A fitted model's guesses for materials that may not exist.

| Formula | Space group | System | Method | Remark | Result |
|---|---|---|---|---|---|
| Zr6RuGe2 | P-62m | - | ML-r2SCAN | - | plasma frequency 3.3 eV |
| MoTa11Si24 | C2 | (110) surface | ML-r2SCAN | - | E_surf 2.2 J m-2 |
| Zr3Ni2Sb6Pd7 | C2/m | - | ML-HSE06 | - | estimated band gap 0.0 eV |
| CaSiF6 | R-3 | - | ML-r2SCAN | without LO-TO splitting | highest phonon wavenumber at q = 0 (without LO–TO splitting) 737 cm-1 |